Output of a DFT surrogate for known or invented materials.

Ti<sub>2</sub>Sc<sub>2</sub>O<sub>7</sub> deposited on GaN was studied in ML-r²SCAN with hybrid band edges (remark: a learned potential made the glass; this method failed a lab check), where its electron barrier equals 1.0 eV.
Within ML-r²SCAN with HSE06 band edges, a Sr_{Ba} center in tetragonal BaSrHf2O6 (I-42m) (in the growth regime where the defect forms most readily) (remark: further charges may be stable) is found to have a formation energy with Fermi level in mid gap of -0.1 eV.
trigonal KSn<sub>3</sub>Se<sub>6</sub> (P-31m) was studied in ML-r²SCAN+rVV10, where its formation energy equals -0.6 eV per atom.
Within ML-r²SCAN+rVV10, amorphous Si62Nb38 oxynitride with 32% N (remark: a learned potential made the glass) is found to have a formation energy of -2.2 eV/atom.
Within ML-r²SCAN+rVV10 with HSE06 band edges, Mn<sub>Cd</sub> in orthorhombic Cd<sub>2</sub>ZnTe<sub>2</sub>Se (Cmc2<sub>1</sub>) (in the growth limit that most favours this defect) (remark: further charges may be stable) is found to have a formation energy with Fermi level in mid gap of 0.0 eV.
Sr3InGa2 (Cmmm) was studied in ML-r2SCAN, where its plasma frequency equals 5.1 eV.
Within ML-r2SCAN, Ba3Li2Pt4 (Pmma) is found to have a plasma frequency of 2.1 eV.
MgWO<sub>4</sub> (010) on HfS<sub>2</sub> (0001) was studied in ML-r²SCAN+rVV10 with HSE06 band edges, where its valence offset (film less substrate) equals -1.0 eV.
Ga<sub>Ge</sub> in hexagonal Ge (P6<sub>3</sub>/mmc) was studied in ML-DD-RSH-CAM (remark: further charges may be stable), where its transition level above valence band (0/-1) equals 0.0 eV.
Within ML-r2SCAN, Zn2Cr2TeS6 (Fdd2) is found to have a hole mass of 1.8 m_e.
A neutral O vacancy in Zr(CO3)2 (Pca21) (O-rich) was studied in ML-r2SCAN, where its formation energy equals 4.1 eV.
Within ML-r²SCAN+rVV10 with HSE06 band edges, Pt (001) bonded to PbO (001) is found to have an electron barrier of 0.9 eV.